Rough figures, taken from calculations and perturbed at random.

What does approximate r2SCAN+rVV10 with HSE06 band edges give for the hole barrier from the lower sheet into the upper of 1L-W0.25Mo0.75S2/1L-WTeS (remark: this method failed a lab check: barrier for holes)? -0.51 eV.
Evaluating the hole barrier from the lower sheet into the upper for 1L-WTeS/1L-PdS2 (remark: this method failed a lab check: barrier for holes) with approximate r2SCAN+rVV10 with HSE06 band edges gives about 0.09 eV.
The table lists the approximate r2SCAN+rVV10 with HSE06 band edges hole barrier from the lower sheet into the upper for 1L-W0.75Mo0.25Te2/1L-WTeS (remark: this method failed a lab check: barrier for holes) as -0.39 eV.
For the hole barrier from the lower sheet into the upper for 1L-MoSSe/1L-PtSSe (remark: this method failed a lab check: barrier for holes), the approximate r2SCAN+rVV10 with HSE06 band edges value is 0.0 eV.
Note that the approximate r2SCAN+rVV10 with HSE06 band edges hole barrier from the lower sheet into the upper for 1L-Ca(OH)2/1L-W0.75Mo0.25Te2 (remark: this method failed a lab check: barrier for holes) is 1.59 eV.
As for 1L-MoSSe/1L-GaGeTe (remark: this method failed a lab check: barrier for holes), the hole barrier from the lower sheet into the upper with approximate r2SCAN+rVV10 with HSE06 band edges comes out at -0.15 eV.
Here the hole barrier from the lower sheet into the upper for 1L-Mg(OH)2/1L-CdBr2 (remark: this method failed a lab check: barrier for holes) is given by approximate r2SCAN+rVV10 with HSE06 band edges as -2.2 eV.
System: 1L-BiTeBr/1L-BiI3 (remark: this method failed a lab check: barrier for holes); functional: approximate r2SCAN+rVV10 with HSE06 band edges; hole barrier from the lower sheet into the upper: -0.2 eV.
If you need the hole barrier from the lower sheet into the upper for 1L-PtS2/1L-PbI2 (remark: this method failed a lab check: barrier for holes), approximate r2SCAN+rVV10 with HSE06 band edges gives about -0.3 eV.
Note that the approximate r2SCAN+rVV10 with HSE06 band edges hole barrier from the lower sheet into the upper for 1L-SnS2/1L-PtS2 (remark: this method failed a lab check: barrier for holes) is about 0.69 eV.
The hole barrier from the lower sheet into the upper for 1L-PtSeS/1L-ZrS2 (remark: this method failed a lab check: barrier for holes), according to approximate r2SCAN+rVV10 with HSE06 band edges, is about -0.44 eV.
The approximate r2SCAN+rVV10 with HSE06 band edges functional places the hole barrier from the lower sheet into the upper for PtSeTe on PtSe2 (remark: this method failed a lab check: barrier for holes) at -0.5 eV.
Using approximate r2SCAN+rVV10 with HSE06 band edges, we find that the hole barrier from the lower sheet into the upper for 1L-HfSeS/1L-MoSSe (remark: this method failed a lab check: barrier for holes) is 0.6 eV.
[approximate r2SCAN+rVV10 with HSE06 band edges] The hole barrier from the lower sheet into the upper for 1L-MoTeS/1L-MoSi2N4 (remark: this method failed a lab check: barrier for holes) is 0.15 eV.
Result for 1L-MoTeS/1L-MoTe2 (remark: this method failed a lab check: barrier for holes), approximate r2SCAN+rVV10 with HSE06 band edges level, hole barrier from the lower sheet into the upper: 1.41 eV.
Entry for 1L-LaOCl/1L-SnSe2 (remark: this method failed a lab check: barrier for holes): approximate r2SCAN+rVV10 with HSE06 band edges hole barrier from the lower sheet into the upper = about 1.5 eV.
